Machine-learning estimates, not calculations

| Formula | Theory | Remark | Work of separation [J/m²] |
|---|---|---|---|
| VH2(110)/HfS3(001) stack | surrogate r2SCAN+rVV10 | this method failed a lab check: work of separation | 1.21 |
| SiO2(100) [P41212]/MnTe(10-10) stack | surrogate r2SCAN+rVV10 | - | 1.85 |